Neural-network predictions

BeRu/HfO$_2$ interface / ML-DFT (r2SCAN) (remark: a learned potential made the glass) / unrelaxed W$_{ad}$: 2.98 J m⁻²
ZnPt$_2$ (0001) surface [R32] / ML-DFT (r2SCAN) / workfunction: 5.24 eV
Tl3Co2GaO6 [C2/m] / ML-r2SCAN+U / shear modulus of elasticity: 51 GPa
CrRuRh$_2$ (010) surface [Pmm2] / ML-DFT (r2SCAN) / γ$_{surf}$: 2.54 J m⁻²
Ba6CeO8 [Fm-3m] / ML-r2SCAN+rVV10 / electron effective mass: 8.3 mₑ
Mg$_2$ThMoO$_6$ [I4/m] / ML-r2SCAN+U / electron effective mass: 3.4 mₑ
Mg$_7$Be$_8$InS$_{16}$ [C2/c] / ML-r2SCANh / estimated band gap: 1.38 eV
Y$_{0.76}$Ga$_{0.24}$O$_{0.782}$N$_{0.479}$ glass / ML-DFT (r2SCAN) (remark: a learned potential made the glass) / energy of formation (E$_{form}$): -2.44 eV atom⁻¹
CdGa$_2$SiP$_4$ [I-42m] / ML-DFT (r2SCAN) / estimated band gap: 1.78 eV
Sc$_5$ZnAl$_4$ (101) surface [P4/mmm] / ML-DFT (r2SCAN) / γ$_{surf}$: 1.56 J m⁻²
ordered Mg$_{0.25}$Cd$_{0.75}$S [Pmn2$_1$] / ML-hybrid DFT (HSE06) / electronic part of the relative permittivity (ε$_{el}$): 4.71
Zr$_3$In/4H-SiC (0001) / ML-DFT (r2SCAN) / interface energy: 0.54 J m⁻²